Estimates for ideal, clean interfaces

Crystal & Theory & Remark & Interfacial work of separation [J m-2] \\
\hline
C2/m Ni3Sn4(001) on P-4m2 HgCdTe2(100) [zincblende (110)] & estimated r2SCAN+rVV10 & this method failed a lab check: work of separation & 0.87 \\
TiC(001)–Ba(110) interface & estimated r2SCAN+rVV10 & this method has passed no lab check, and failed one on pairs that react & 1.38 \\
P4$_{2}$/mnm MgSb$_{2}$O$_{6}$(001) grown on I4/mmm Ba$_{2}$SnO$_{4}$(001) & estimated r2SCAN+rVV10 & - & 1 \\
I4/mmm La$_{2}$BiO$_{2}$(101) grown on P6$_{3}$/mmc Re(0001) & estimated r2SCAN+rVV10 & - & 2.01 \\
Fd$\bar{3}$m LaNi$_{2}$(110) grown on Cc Cu$_{2}$SiS$_{3}$(010) & estimated r2SCAN+rVV10 & this method failed a lab check: work of separation & 2.34 \\
P4$_{2}$/mnm IrO$_{2}$(100) grown on I4$_{1}$/amd Mo$_{2}$N(100) & estimated r2SCAN+rVV10 & - & 3.57 \\
4H-structured SiC(10$\bar{1}$0)–Cd(0001) interface & estimated r2SCAN+rVV10 & this method failed its lab check & 1.75 \\
OsO$_{2}$(110)–Fe(110) interface & estimated r2SCAN+rVV10 & this method has passed no lab check, and failed one on pairs that react & 3.42 \\